Machine-learning estimates for possibly hypothetical materials.

Within ML-r2SCAN+rVV10 with HSE06 band edges, the Te vacancy in Ra2GeTe2Se2 (#11) (at the chemical potential limit most favorable to the defect) (remark: further charges may be stable) is found to have a formation energy with Fermi level in mid gap of 0.9 eV.